Hf6S3PSe2 (No. 12) / ML-r2SCAN / absorption of a small sphere in water (700 to 1350 nm) 4.81 μm²/μm³
Mg2Zr4Mn6In5Cu21 (No. 139) / ML-r2SCAN / absorption of a small sphere in water (700 to 1350 nm) 5.32 μm²/μm³
Sc5RuSi4 (scandium ruthenium silicide) (No. 83) / ML-r2SCAN / absorption of a small sphere in water (700 to 1350 nm) 5.49 μm²/μm³
La2Zn4Si3As (No. 25) / ML-r2SCAN / absorption of a small sphere in water (700 to 1350 nm) 4.40 μm²/μm³
Nb2Rh4Ni3As (niobium rhodium nickel arsenide) (No. 115) / ML-r2SCAN / absorption of a small sphere in water (700 to 1350 nm) 3.05 μm²/μm³
CoNiPd6 intermetallic (No. 123) / ML-r2SCAN / absorption of a small sphere in water (700 to 1350 nm) 3.14 μm²/μm³
LaLu2Al2Pd6 (P1) / ML-r2SCAN / absorption of a small sphere in water (700 to 1350 nm) 5.37 μm²/μm³
Ca6Cu2Si7 (calcium copper silicide) (No. 12) / ML-r2SCAN / absorption of a small sphere in water (700 to 1350 nm) 7.47 μm²/μm³
BaGa3Ge (barium gallium germanide) (No. 107) / ML-r2SCAN / absorption of a small sphere in water (700 to 1350 nm) 4.06 μm²/μm³
CaAg2In2 (I4/mmm) / ML-r2SCAN / absorption of a small sphere in water (700 to 1350 nm) 4.30 μm²/μm³
CaSc2Ga3Ni2Rh (No. 156) / ML-r2SCAN / absorption of a small sphere in water (700 to 1350 nm) 6.47 μm²/μm³
Li4Pr3Ga4 intermetallic (No. 71) / ML-r2SCAN / absorption of a small sphere in water (700 to 1350 nm) 6.86 μm²/μm³
GeCu4Bi3 (No. 123) / ML-r2SCAN / absorption of a small sphere in water (700 to 1350 nm) 3.10 μm²/μm³
Ti4Ni3Pd9 (P-6m2) / ML-r2SCAN / absorption of a small sphere in water (700 to 1350 nm) 2.21 μm²/μm³
PdSnSc4 intermetallic (No. 10) / ML-r²SCAN+rVV10 / absorption of a small sphere in water (700 to 1350 nm) 6.04 μm²/μm³
Ca6Mn2Zn26Rh3 intermetallic (No. 25) / ML-r2SCAN / absorption of a small sphere in water (700 to 1350 nm) 3.64 μm²/μm³